About these data: all values are estimated by a machine-learned model of the named method and are neither calculated nor measured. Some random noise has been added.

Within estimated HSE06, the association energy (neutral pair from neutral constituents, positive = bound) for the S-W pair (S$_{i}$–W$_{i}$) in zinc-blende gallium antimonide (F$\bar{4}$3m, #216) comes to 0.7 eV.
Next is an interface between amorphous Al0.6Nd0.4O1.5 and Si (100) containing one Nb atom in an interstitial position (remark: an idealized interface; a learned potential made the glass), where estimated r2SCAN puts the segregation energy per dopant atom at about -0.4 eV.
With estimated r2SCAN+rVV10, the work of separation (relaxed, with the impurity staying on whichever surface gives the lower energy) for the Sn (100)/TaN (110) (rock salt type) interface with Cl at a coverage of 0.88 ML (remark: this method has passed no lab check, and failed one on pairs that react) is 0.9 J/m^2.
We report the estimated r2SCAN segregation energy (best interface site versus semiconductor bulk, negative values favour pile-up) for HfGe2 on Si (110) with an interstitial Ti atom at the interface (remark: an idealized interface) as -1.7 eV.
For P occupying one Si site where Ta2AlC meets Si (111) (remark: an idealized interface), we find the estimated r2SCAN interface segregation energy to be -1.2 eV.
For a system consisting of an yttrium dopant on a germanium site next to a chromium dopant on a silicon site in zinc-blende SiGe (ordered alloy structure), the estimated HSE06 binding energy (positive if they attract) (between neutral defects) is 2.4 eV.
For the segregation energy of a substitutional Bi atom at the interface that Si (111) forms with CoSi (FeSi type) (remark: an idealized interface), estimated r2SCAN yields about -1.3 eV.
For silicon substituting for arsenic complexed with hafnium substituting for aluminum in AlAs, the pairing energy (> 0 is attractive) for neutral pair from neutral constituents at the estimated HSE06 level of theory is 1.7 eV.
Applied to Al (111) on Zr-ended aluminium diboride-structured ZrB2 (0001) with 4.9e14 atoms/cm² of Al between them (remark: not checked against measurements), estimated r2SCAN gives the work of separation (relaxed separated slabs minus the joined interface, per unit area, with the impurity on its preferred side) as 2.5 J/m^2.
